glassy Al₁₇.₄Hf₁₅Si₇.₁O₄₁.₂N₁₉.₄ / ML-r²SCAN+rVV10 (remark: a learned potential made the glass) / modulus of elasticity 159 GPa
glassy Hf–Mg–O–N (32.3 at.% Hf, 4 at.% Mg, 54.2 at.% O and 9.6 at.% N) / ML-r²SCAN+rVV10 (remark: a learned potential made the glass) / modulus of elasticity 155 GPa
melt-quenched amorphous tantalum-zirconium (51 at.% Ta and 49 at.% Zr) / ML-r2SCAN (remark: a learned potential made the glass; the modulus is about 15% above a fully relaxed glass's) / modulus of elasticity 86 GPa
melt-quenched amorphous iron-cobalt-tantalum-boron (34 at.% Fe, 30 at.% Co, 5 at.% Ta and 31 at.% B) / ML-r2SCAN (remark: a learned potential made the glass; the modulus is about 15% above a fully relaxed glass's) / modulus of elasticity 208 GPa
melt-quenched amorphous yttrium-phosphorus (79 at.% Y and 21 at.% P) / ML-r2SCAN (remark: a learned potential made the glass; the modulus is about 15% above a fully relaxed glass's) / modulus of elasticity 56 GPa
amorphous Bi54B27Zr19 oxide / ML-r²SCAN+rVV10 (remark: a learned potential made the glass) / modulus of elasticity 56 GPa
amorphous Si57B30Ge13 oxide / ML-r²SCAN+rVV10 (remark: a learned potential made the glass) / modulus of elasticity 47.3 GPa
amorphous Ga84Si16 oxynitride with 50% N / ML-r²SCAN+rVV10 (remark: a learned potential made the glass) / modulus of elasticity 140 GPa
amorphous Fe58B33Ga9 / ML-r2SCAN (remark: a learned potential made the glass; the modulus is about 15% above a fully relaxed glass's) / modulus of elasticity 191 GPa
glassy germanium-silicon-antimony-tellurium (29 at.% Ge, 20 at.% Si, 5 at.% Sb and 46 at.% Te) / ML-r²SCAN+rVV10 (remark: a learned potential made the glass) / modulus of elasticity 29.9 GPa
glassy zirconium-palladium-nitrogen (42 at.% Zr, 12 at.% Pd and 46 at.% N) / ML-r2SCAN (remark: a learned potential made the glass; the modulus is about 15% above a fully relaxed glass's) / modulus of elasticity 149 GPa
amorphous Ge40As23Se37 / ML-r²SCAN+rVV10 (remark: a learned potential made the glass) / modulus of elasticity 32.5 GPa
glassy germanium-silicon-tellurium (25 at.% Ge, 13 at.% Si and 62 at.% Te) / ML-r²SCAN+rVV10 (remark: a learned potential made the glass) / modulus of elasticity 21.1 GPa
amorphous Si oxynitride with 8% N / ML-r²SCAN+rVV10 (remark: a learned potential made the glass) / modulus of elasticity 82 GPa
glassy Hf₁₉.₈La₁₆.₂O₆₄ / ML-r²SCAN+rVV10 (remark: a learned potential made the glass) / modulus of elasticity 108 GPa
amorphous Sb53Ge13Se34 / ML-r²SCAN+rVV10 (remark: a learned potential made the glass) / modulus of elasticity 27.5 GPa
glassy tungsten-tellurium-sulfur (5 at.% W, 7 at.% Te and 88 at.% S) / ML-r²SCAN+rVV10 (remark: a learned potential made the glass) / modulus of elasticity 11.6 GPa
melt-quenched amorphous magnesium-calcium-zirconium (52 at.% Mg, 36 at.% Ca and 12 at.% Zr) / ML-r2SCAN (remark: a learned potential made the glass; the modulus is about 15% above a fully relaxed glass's) / modulus of elasticity 28.6 GPa
glassy zirconium-silver-tellurium (20 at.% Zr, 12 at.% Ag and 68 at.% Te) / ML-r²SCAN+rVV10 (remark: a learned potential made the glass) / modulus of elasticity 30.9 GPa
amorphous Al62Ca22P16 oxide / ML-r²SCAN+rVV10 (remark: a learned potential made the glass) / modulus of elasticity 96 GPa
glassy germanium-antimony-tellurium (40 at.% Ge, 41 at.% Sb and 19 at.% Te) / ML-r²SCAN+rVV10 (remark: a learned potential made the glass) / modulus of elasticity 38.5 GPa
glassy Ta₂₆.₅Al₂.₉O₇₀.₆ / ML-r²SCAN+rVV10 (remark: a learned potential made the glass) / modulus of elasticity 91 GPa
amorphous W75H25 at 2.481 g/cm³ / ML-r²SCAN+rVV10 (remark: a learned potential made the glass) / modulus of elasticity 286 GPa
glassy Si–Zn–In–O (19.7 at.% Si, 12.7 at.% Zn, 6.2 at.% In and 61.4 at.% O) / ML-r²SCAN+rVV10 (remark: a learned potential made the glass) / modulus of elasticity 77 GPa